# A fitted model's guesses for materials that may not exist (not calculations)

When amorphous Ga12Si3Te78S7 is calculated with ML-r²SCAN+D3 (remark: a learned potential made the glass), the estimated gap without tail states is 0.9 eV.

When amorphous Si0.98Sc0.02O1.679N0.207 is calculated with ML-r2SCAN meta-GGA (remark: a learned potential made the glass), the estimated gap with tail states is 4.0 eV.

When amorphous 48.2MgO-17.6Al2O3-34.1SiO2 (mol%) is calculated with ML-r2SCAN meta-GGA (remark: a learned potential made the glass), the estimated gap with tail states is 4.1 eV.

When amorphous 76.5SiO2-18.5Y2O3-4.9Al2O3 (mol%) is calculated with ML-r2SCAN meta-GGA (remark: a learned potential made the glass), the estimated gap with tail states is 4.7 eV.

We ran ML-HSE06 hybrid DFT on amorphous As21Ga10Ge7Se48S14 (remark: a learned potential made the glass) and found that its estimated gap without tail states is 2.2 eV.

When amorphous Sr51Si49 oxynitride with 12% N is calculated with ML-HSE06 hybrid DFT (remark: a learned potential made the glass), the estimated gap with tail states is 4.4 eV.

We ran ML-HSE06 hybrid DFT on amorphous 42La2O3-28.6Al2O3-21.4SiO2-8Ta2O5 (mol%) (remark: a learned potential made the glass) and found that its estimated gap with tail states is 5.4 eV.

When amorphous Ge38As25S32Te5 is calculated with ML-HSE06 hybrid DFT (remark: a learned potential made the glass), the estimated gap without tail states is 1.8 eV.

When amorphous Al84As9Ti7 oxide is calculated with ML-r2SCAN meta-GGA (remark: a learned potential made the glass), the estimated gap with tail states is 3.3 eV.

When amorphous 79SiO2-21SrO (mol%) is calculated with ML-HSE06 hybrid DFT (remark: a learned potential made the glass), the estimated gap with tail states is 5.4 eV.

We ran ML-HSE06 hybrid DFT on amorphous Si54Ta25Y21 oxide (remark: a learned potential made the glass) and found that its estimated gap with tail states is 5.2 eV.

When amorphous La71As17Al12 oxide is calculated with ML-r2SCAN meta-GGA (remark: a learned potential made the glass), the estimated gap with tail states is 3.9 eV.

When amorphous 37.9Ga2O3-42.8SiO2-19.3TiO2 (mol%) is calculated with ML-r2SCAN meta-GGA (remark: a learned potential made the glass), the estimated gap with tail states is 3.3 eV.

We ran ML-HSE06 hybrid DFT on amorphous Ge13Si19Ga9Se59 (remark: a learned potential made the glass) and found that its estimated gap without tail states is 2.5 eV.

When amorphous Ge52Ga13Sb7Se28 is calculated with ML-r²SCAN+D3 (remark: a learned potential made the glass), the estimated gap without tail states is 1.3 eV.

We ran ML-r2SCAN meta-GGA on amorphous Al58Si23Y19 oxynitride with 20% N (remark: a learned potential made the glass) and found that its estimated gap with tail states is 3.5 eV.

When amorphous Si77Mg18Ta5 oxide is calculated with ML-HSE06 hybrid DFT (remark: a learned potential made the glass), the estimated gap with tail states is 5.4 eV.

When amorphous Si0.57Sc0.43O1.654N0.087 is calculated with ML-r2SCAN meta-GGA (remark: a learned potential made the glass), the estimated gap with tail states is 3.8 eV.

When amorphous Si0.57Al0.43O1.343N0.295 is calculated with ML-r2SCAN meta-GGA (remark: a learned potential made the glass), the estimated gap with tail states is 3.8 eV.

When amorphous Si89Sc11 oxynitride with 5% N is calculated with ML-HSE06 hybrid DFT (remark: a learned potential made the glass), the estimated gap with tail states is 5.2 eV.

We ran ML-r2SCAN meta-GGA on amorphous 31.6Y2O3-42.1MgO-26.3SiO2 (mol%) (remark: a learned potential made the glass) and found that its estimated gap with tail states is 4.2 eV.

When amorphous Sc0.58Si0.3Y0.12O0.877N0.515 is calculated with ML-HSE06 hybrid DFT (remark: a learned potential made the glass), the estimated gap with tail states is 3.9 eV.

When amorphous Ge23Ga5Te72 is calculated with ML-HSE06 hybrid DFT (remark: a learned potential made the glass), the estimated gap without tail states is 1.3 eV.

When amorphous Ta53Sb47 oxynitride with 20% N is calculated with ML-HSE06 hybrid DFT (remark: a learned potential made the glass), the estimated gap with tail states is 3.2 eV.

When amorphous As32Ge4Te52S12 is calculated with ML-r²SCAN+D3 (remark: a learned potential made the glass), the estimated gap without tail states is 1.1 eV.

We ran ML-HSE06 hybrid DFT on amorphous Sc0.56Si0.44O0.878N0.561 (remark: a learned potential made the glass) and found that its estimated gap with tail states is 4.0 eV.

When amorphous 59.8SiO2-14.9Al2O3-25.3SrO (mol%) is calculated with ML-HSE06 hybrid DFT (remark: a learned potential made the glass), the estimated gap with tail states is 5.5 eV.

We ran ML-HSE06 hybrid DFT on amorphous Si72La21Ti7 oxide (remark: a learned potential made the glass) and found that its estimated gap with tail states is 5.1 eV.

We ran ML-r²SCAN+D3 on amorphous Ge39Si9Se52 (remark: a learned potential made the glass) and found that its estimated gap without tail states is 1.6 eV.

When amorphous Ge24As17Ga7Te52 is calculated with ML-r²SCAN+D3 (remark: a learned potential made the glass), the estimated gap without tail states is 1.0 eV.

We ran ML-HSE06 hybrid DFT on amorphous Si15Ga20Se65 (remark: a learned potential made the glass) and found that its estimated gap without tail states is 2.5 eV.

When amorphous 73SiO2-27MgO (mol%) is calculated with ML-r2SCAN meta-GGA (remark: a learned potential made the glass), the estimated gap with tail states is 4.4 eV.